Estimates from a network trained on simulations for materials that may not exist.

crystal	space group	functional	effective mass (holes) [m₀]
YCuTeO6	P312	ML-DFT (r2SCAN)	5.8
tetragonal Cs$_2$FeGeS$_4$	I-4, no. 82	ML-DFT (r2SCAN)	12.7
rhombohedral Na$_3$VO$_4$·3H$_2$O	R3, no. 146	ML-DFT (r2SCAN)	18.3
tetragonal MgTe$_5$Zn$_4$	I-4m2, no. 119	ML-r²SCAN+rVV10	0.65
triclinic F$_8$MnNiSr	P-1, no. 2	ML-r²SCAN+U	9.7
Ca2(NH3)3BC3N3	Cmc21	ML-r²SCAN+rVV10	2.87
monoclinic Ge$_6$H$_{16}$In$_2$N$_2$Se$_5$	C2/c, no. 15	ML-r²SCAN+rVV10	2.93
tetragonal BiHLaLi	P4/nmm, no. 129	ML-DFT (r2SCAN)	0.296
monoclinic Mo$_2$O$_9$SbTm	C2/c, no. 15	ML-DFT (r2SCAN)	12.6
K2C2S4	P21/c	ML-DFT (r2SCAN)	2.78
CaHf(BiTe3)2	R-3	ML-DFT (r2SCAN)	0.66
CsNpCl2Br6	P-1	ML-r²SCAN+rVV10	6.5